an ML model of a dielectric-dependent hybrid+SOC gives PbTiO3/KNbO3 on KTaO3(001) (remark: this method failed a lab check) a conduction band offset of KNbO3 with respect to PbTiO3 of -0.5 eV.

ML-r2SCAN+rVV10 predicts that Na(110) on top of AlN(11−20) (wurtzite structure) (remark: this method failed a lab check) has a reversible work per unit area to separate the interface into two free surfaces of 0.7 J m⁻².

ML-r²SCAN predicts that Ru7IrGa7CrO24 (P3m1, #156) has an average lattice thermal conductivity κL at 300 K without isotope scattering (Boltzmann transport equation, r2SCAN) of 20 W/m·K.

ML-r²SCAN gives rubidium molybdenum arsenide (Rb2Mo3As3) (C2/m, #12) an estimated electronic band gap of 0.0 eV.

ML-HSE gives substitutional N on the S site in cesium thulium sulfide (CsTmS2) (R-3m, #166) (remark: further charges may be stable; 4f levels left out) a trap level Et − Ev (0/-1) of 0.9 eV.

ML-r2SCAN+rVV10 with HSE06 band edges predicts that 1L-MoTe2/graphite (remark: this method failed a lab check) has a Schottky barrier Φn of 0.8 eV.

ML-r²SCAN gives CaLiTeBrO3 (P-1, #2) (remark: without LO-TO splitting) a highest Γ-point phonon frequency of 783 cm⁻¹.

ML-r2SCAN+rVV10 with HSE06 band edges predicts that a film of K2SiF6(111) [Fm-3m] on CdS(100) [F-43m] has a valence band offset of K2SiF6 with respect to CdS of -4.5 eV.

ML-r²SCAN gives nickel zinc silicide (Ni3ZnSi5) (C2/c, #15) a plasma energy of 6.0 eV.

ML-r²SCAN predicts that francium zinc fluoride (FrZnF3) (Pm-3m, #221) has a shear modulus G of 36 GPa.

ML-r2SCAN+rVV10 predicts that Im-3m Nb(110) on Fd-3m HfW2(111) (remark: this method failed a lab check) has a work per unit area to separate the interface into two free surfaces of 5.9 J m⁻².

ML-r2SCAN+rVV10 with HSE06 band edges predicts that P3121 GeO2(01-11) on P2/c ScNbO4(010) has a valence band offset of GeO2 with respect to ScNbO4 of -0.4 eV.

ML-r2SCAN+rVV10 predicts that Pb2Ca2SrBa3Se8 (Cc, #9) has a shear modulus G of 25 GPa.

ML-r²SCAN gives CdGeI4 (C2/m, #12) an electron band mass of 0.4 m_0.

ML-r2SCAN with HSE06 band edges gives substitutional Mo on the Ge site in Bi4Ge3O12 (I-43d, #220) (remark: further charges may be stable) a trap level Et − Ev (0/-1) of 3.9 eV.

ML-r2SCAN+rVV10 predicts that amorphous As33Ge21Te46 (remark: a learned potential made the glass) has a ΔEf of 0.1 eV atom⁻¹.